# Properties predicted by machine learning for real and hypothetical materials (not first-principles results)

Formula & Theory & Band offset VBM(Ge) − VBM(KCl) [eV] \\
\hline
Fd-3m Ge(100) on Fm-3m KCl(100) & ML-r2SCAN+rVV10 with HSE06 band edges & 3.9 \\